Estimated by a model fitted to DFT

| crystal | space group | system | functional | result |
|---|---|---|---|---|
| BAs | F-43m | Ge hopping via vacancies, zinc-blende, on B's site, paired with a vacancy of B, charge 0 | ML-estimated r2SCAN | diffusion barrier 3.84 eV |
| zinc-blende ZnSe | - | mobile interstitial Mo, q = 0 | ML-estimated r2SCAN | migration energy 1.03 eV |
| Y2O3 | Ia-3 | I_O–V_O complex, q = +3, bixbyite | estimated r2SCAN | diffusion barrier 2.03 eV |
| garnet Y3Al5O12 | - | interstitially diffusing C with charge +4 | ML-predicted HSE06 | migration barrier 1.51 eV |
| zircon, ZrSiO4 | - | Sn in interstitial configuration [+2] | ML-estimated r2SCAN | rate-limiting migration barrier 0.73 eV |
| MgO | Fm-3m | Cu migration by the interstitial mechanism, rock-salt, charge 0 | ML-r2SCAN | long-range migration barrier 0.3 eV |
| Si | - | Zr interstitial in charge state +1, diamond-cubic | ML-estimated HSE06 | migration barrier 2.39 eV |
| 3C-SiC | - | N_C with a neighbouring V_C, q = -2 | estimated HSE06 | migration enthalpy 3.72 eV |
| CoSi2 | - | S_Si-V_Si pair, fluorite-type | ML-estimated r2SCAN | migration barrier 2.15 eV |
| LiTaO3 | R3c | mobile interstitial Ar carrying total charge 0, rhombohedral | ML-predicted r2SCAN | diffusion barrier 0.94 eV |
| zinc-blende CdTe | - | B_Cd + V_Cd complex in the -1 charge state | ML-HSE06 | migration barrier 2.09 eV |
| YOF | R-3m | +1 state of interstitially diffusing Ru, rhombohedral | ML-r2SCAN | activation energy for migration 2.25 eV |
| GaAs | - | Li_Ga bound to a nearest-neighbour Ga vacancy in charge state -5, zinc-blende | ML-predicted r2SCAN | migration barrier 1.81 eV |
| ZrO2 | P42/nmc | +4 state of interstitial Mo atoms, tetragonal | ML-HSE06 | migration enthalpy 2.58 eV |
| Sc2O3 | Ia-3 | migration of interstitial Mo, bixbyite, charge +2 | ML-estimated r2SCAN | activation energy for migration 2.12 eV |
| bcc Nb | - | substitutional Ru on the Nb sublattice diffusing with a Nb vacancy | estimated r2SCAN | activation energy for migration 1.57 eV |
| Ti | - | S(Ti) diffusing via V(Ti), hcp | surrogate r2SCAN | hopping barrier for long-range diffusion 1.12 eV |
| ZnTe | F-43m | La_Zn with a neighbouring V_Zn carrying total charge -1, zinc-blende | ML-estimated HSE06 | activation energy for migration 1.66 eV |
| zinc-blende AlAs | - | C(As) diffusing via V(As), q = -2 | surrogate r2SCAN | hopping barrier for long-range diffusion 2.61 eV |